formula & theory & remark & energy of formation ΔE$_f$ [eV atom⁻¹] \\
\hline
amorphous P6Si3Te62S29 & ML-r2SCAN+rVV10 & a learned potential made the glass & 0.04 \\